A machine-learned model estimated all of the following values to approximate the stated functional; they are not calculations or measurements. Some random noise has been added.

ML-estimated r2SCAN puts the separation energy per unit area (after relaxation, impurity kept on the side that minimizes the energy) for the NiAl(110)/B-ended aluminium diboride-type ZrB2(0001) junction incorporating a sheet density of 4.6e14 C atoms per cm² (remark: not checked against measurements) at 2.36 J/m2.
The entry for Pb(001)/Y2SiO5(001) (X2 oxyorthosilicate structure) with S at an areal density of 7.6 nm^-2 between film and substrate (remark: not checked against measurements) records the ML-estimated r2SCAN impurity-modified work of separation as about 0.79 J/m2.
Using ML-estimated r2SCAN+rVV10, we find that the work of adhesion (energy per area to part the interface into relaxed surfaces, leaving the impurity where the energy is lower) for the Cr(110)/HfO2(111) (baddeleyite structure) boundary decorated with C impurities at 2.1e14 cm⁻² (remark: this method failed a lab check: a work of adhesion's change between two substrates) is 1.6 J/m².
Based on ML-estimated r2SCAN, the interfacial work of separation for Sb(0001) deposited over S at an areal density of 7.0 nm^-2 on wurtzite-type GaN(11-20) (remark: not checked against measurements) is estimated at 0.1 J/m².
Applied to Ag(111)/PtCoO2(01-12) (delafossite structure) with 2.3 atoms of B per square nanometre between film and substrate (remark: not checked against measurements), ML-estimated r2SCAN gives the impurity-modified work of separation as 0.9 J/m².
For the CuAu(101)/B-ended NbB2(0001) (aluminium diboride structure) junction incorporating Si at 12.0 atoms per nm² (remark: not checked against measurements), the film-substrate work of separation (including relaxation, with the impurity remaining on the surface where it is more stable) at the ML-estimated r2SCAN level of theory is 1.60 J/m².
Estimated relaxed work of separation for the Cd(0001)/B-ended aluminium diboride-type ZrB2(0001) junction incorporating 2.9 atoms of B per square nanometre (remark: this method has passed no lab check, and failed one on pairs that react) (ML-estimated r2SCAN+rVV10): 1.4 J/m².
With exchange and correlation described by ML-estimated r2SCAN+rVV10, the relaxed work of separation (impurity left on the energetically preferred surface) for the Au(001)/B-ended NbB2(0001) (aluminium diboride structure) interface with C at 2/3 monolayer coverage (remark: this method has passed no lab check, and failed one on pairs that react) is 0.8 J/m².
Within the ML-estimated r2SCAN approximation, the interfacial work of separation for a layer of Cu(001) on a substrate of rock salt-type NbC(110) with F impurities at 1.2e15 cm⁻² sandwiched between them (remark: not checked against measurements) takes the value 0.76 J/m2.
The short answer is that the ML-estimated r2SCAN relaxed separation work (lower of the values for leaving the impurity on the film or on the substrate) for the In(101)/TaN-ended ε-Fe2N-type Ta2N(11-21) interface with 1 ML of Zr (remark: not checked against measurements) is 2.5 J/m².
In the case of an overlayer of Nb(110) on YF3(010) (β-YF3 structure) with 3.6e14 B atoms per square centimetre at the buried interface (remark: not checked against measurements), the separation energy per unit area (after relaxation, impurity kept on the side that minimizes the energy) from ML-estimated r2SCAN is 0.1 J/m².
